Estimates, from a fitted model

ML-estimated thermal conductivity [W/(m K)]:
LiCd0.23Sn1.77S4 [Fd-3m] 1.61
Hf3Ni3P4 6.2
cubic ZnCr1.96Ir0.04S4 [Fd-3m] 4.20
SrZn1.94Be0.06Sb2 1.82
YOSbSi2 7.1
antimony(V) selenide 0.96
Mg4Te3S 3.39
Gd0.93Sc0.07VO4 7.5
LiBrO3 1.43
Ca4LuB3O10 2.57
Rb2TaAgGeSe5 0.50
Rb1.94Tl0.06PtSe2 1.06
NaLa2LuW3O14 2.26
Co0.68K0.24Rb0.06InTe2 0.75
ZnPN2 12.1
ScYSe2O 2.10
indium(III) chloride 1.69
Ca2.8Sr0.08Fe0.09Mn0.03Al2Si3O12 6.5
AlBrO 5.6
NaGaS2O6 2.45
Ba3GaN3 1.52
niobium tetrafluoride 5.0
Cs2Na2GeO4 0.97
BaAg2PdSe4 0.484